Neural-network predictions for real and hypothetical materials.

We ran ML-r2SCAN meta-GGA on Zr₈Pt₅Pd [I4̄, #82] and found that its formation energy from the elements is -0.92 eV atom⁻¹.